Surrogate-model predictions

- MAX-phase Ti₂GaN(101̄0) on top of hexagonal MoSe₂(0001): ML-estimated r2SCAN+rVV10 (remark: this method failed a lab check: work of separation) work of separation (WoS) 0.55 J/m²